Surrogate-model predictions

ML-r²SCAN+rVV10 predicts that orthorhombic CaSO$_4$(100) on top of cubic HfPdSn(110) has a work of interfacial separation of 1.2 J m⁻².

ML-r²SCAN+rVV10 predicts that R-3m KErS2(0001) on Amm2 BaTiO3(100) has a work of interfacial separation of 0.59 J m⁻².

ML-r²SCAN+rVV10 predicts that P21212 Pd7Se4(110) on R-3m Ti5Al2C3(0001) has a work of interfacial separation of 4.38 J m⁻².

ML-r²SCAN+rVV10 predicts that orthorhombic Pt$_2$Ge$_3$(100) on top of monoclinic TaSe$_3$(10$\bar{1}$) has a work of interfacial separation of 1.06 J m⁻².